Estimates for ideal, clean interfaces

film of PaAs₂(001) [P4/nmm] on Cr₃C(011) [Pnma] | ML-predicted r²SCAN+rVV10 | work of separation: 3.12 J/m²
film of Bi₃Se₄(0001) [R3̄m] on LiGa(111) [Fd3̄m] | ML-predicted r²SCAN+rVV10 | work of separation: 1.03 J/m²
film of nickel subsulfide (101̄1) [R32] on manganese arsenide (101̄0) [P6₃/mmc] | ML-predicted r²SCAN+rVV10 | work of separation: 1.04 J/m²
I4/mmm Pt2Si(100) on Pnma Pt3Ge2(001) | ML-predicted r²SCAN+rVV10 | work of separation: 2.38 J/m²